Estimates for ideal, clean interfaces

At the estimated r²SCAN+rVV10 level, Nb3Sn(111) (Pm-3n) with a SrPd2(100) (Fd-3m) overlayer shows a work of separation of 2.68 J/m². According to estimated r²SCAN+rVV10, R-3m MgB9N(0001) on P63/mmc MoSe2(0001) has a work of separation of 0.47 J/m². At the estimated r²SCAN+rVV10 level, La2Si2O7(001) (P2_1/c) with an AlInN2(100) (Pmc2_1) [wurtzite (11-20)] overlayer shows a work of separation of 1.81 J/m². According to estimated r²SCAN+rVV10, TaN(11-20) (P-6m2) with a SrSn(001) (Cmcm) overlayer has a work of separation of 2.11 J/m². At the estimated r²SCAN+rVV10 level, a film of Cd(0001) on MgF2(100) (remark: this method failed a lab check: a work of adhesion's change between two substrates) shows a work of separation of 0.28 J/m². According to estimated r²SCAN+rVV10, a film of RuAl(110) on Ti-ended PbTiO3(100) (remark: this method failed a lab check: a work of adhesion's change between two substrates) has a work of separation of 1.88 J/m². At the estimated r²SCAN+rVV10 level, MoP(10-10) (P-6m2) with a Nb2GaC(0001) (P6_3/mmc) overlayer shows a work of separation of 4.61 J/m². At the estimated r²SCAN+rVV10 level, I41/amd WB(001) on P-6m2 MoC(10-10) shows a work of separation of 4.92 J/m². According to estimated r²SCAN+rVV10, AgCuS(010) (Cmcm) with a Pr2O2Se(01-11) (P-3m1) overlayer has a work of separation of 0.74 J/m². According to estimated r²SCAN+rVV10, MgS(100) (Fm-3m) with a FePt(100) (P4/mmm) overlayer (remark: this method failed a lab check: work of separation) has a work of separation of 1.47 J/m². According to estimated r²SCAN+rVV10, KLaTe2(11-20) (R-3m) with a CoGa(110) (Pm-3m) overlayer (remark: this method failed a lab check: work of separation) has a work of separation of 0.98 J/m². At the estimated r²SCAN+rVV10 level, Pm-3m TbHg(100) on P-3m1 CaZn2As2(0001) (remark: this method failed a lab check: work of separation) shows a work of separation of 2.02 J/m². At the estimated r²SCAN+rVV10 level, Cu2GeTe3(010) (Imm2) with a Co2FeAl(100) (Fm-3m) overlayer shows a work of separation of 2.19 J/m². According to estimated r²SCAN+rVV10, SrMg2Bi2(0001) (P-3m1) with a ZrW2(111) (Fd-3m) overlayer (remark: this method failed a lab check: work of separation) has a work of separation of 2.68 J/m². According to estimated r²SCAN+rVV10, HfGeO4(112) (I4_1/a) with a TaTe4(100) (P4/mcc) overlayer (remark: this method failed a lab check: work of separation) has a work of separation of 0.48 J/m². At the estimated r²SCAN+rVV10 level, Sr2Ru3O10(100) (C2/m) with an InTe(111) (Fm-3m) overlayer shows a work of separation of 1.26 J/m². According to estimated r²SCAN+rVV10, As2O5(100) (P2_12_12_1) with a Ba3In2O6(001) (I4/mmm) overlayer has a work of separation of 1.42 J/m². At the estimated r²SCAN+rVV10 level, Cs(110) (Im-3m) with a Nb3Sn(110) (Pm-3n) overlayer shows a work of separation of 0.96 J/m². According to estimated r²SCAN+rVV10, CdSe(10-10) (P6_3mc) with an AuSn(10-11) (P6_3/mmc) overlayer (remark: this method failed a lab check: work of separation) has a work of separation of 0.8 J/m². At the estimated r²SCAN+rVV10 level, I4/mcm Ta2Ni(211) on Fm-3m Pd(110) shows a work of separation of 5.67 J/m². At the estimated r²SCAN+rVV10 level, OsP2(001) (Pnnm) with an Os(10-11) (P6_3/mmc) overlayer (remark: this method failed a lab check: work of separation) shows a work of separation of 4.46 J/m². According to estimated r²SCAN+rVV10, PdSi(101) (Pnma) with a Ti2O3(0001) (R-3c) overlayer has a work of separation of 1.96 J/m². According to estimated r²SCAN+rVV10, Rb3AuO(110) (Pm-3m) with a MnAs(10-10) (P6_3/mmc) overlayer (remark: this method failed a lab check: work of separation) has a work of separation of 0.51 J/m². At the estimated r²SCAN+rVV10 level, Ca4Bi2O(001) (I4/mmm) with a CuTe(001) (Pmmn) overlayer (remark: this method failed a lab check: work of separation) shows a work of separation of 0.57 J/m². According to estimated r²SCAN+rVV10, P63/mmc Re(0001) on F-43m CdS(111)A (remark: this method failed a lab check: work of separation) has a work of separation of 2.16 J/m². At the estimated r²SCAN+rVV10 level, Bi2O2Te(101) (I4/mmm) with a Bi4Se3(0001) (R-3m) overlayer (remark: this method failed a lab check: work of separation) shows a work of separation of 0.35 J/m². At the estimated r²SCAN+rVV10 level, I-42d CaGeN2(001) on Cmc21 Ca3Ti2O7(100) shows a work of separation of 2 J/m². At the estimated r²SCAN+rVV10 level, Pm-3n Mo3Si(100) on P6/mmm ScB2(10-11) shows a work of separation of 3.42 J/m². According to estimated r²SCAN+rVV10, ScAs(100) (Fm-3m) with a HoAs(100) (Fm-3m) overlayer has a work of separation of 0.8 J/m². At the estimated r²SCAN+rVV10 level, Sn2S3(101) (Pnma) with a HfRu(111) (Pm-3m) overlayer (remark: this method failed a lab check: work of separation) shows a work of separation of 2.43 J/m². At the estimated r²SCAN+rVV10 level, Rb2O(110) (Fm-3m) with a La2O2S(01-11) (P-3m1) overlayer shows a work of separation of 0.7 J/m². According to estimated r²SCAN+rVV10, LaYO3(100) (Pnma) with a BaSnO3(100) (Pm-3m) overlayer has a work of separation of 1.7 J/m².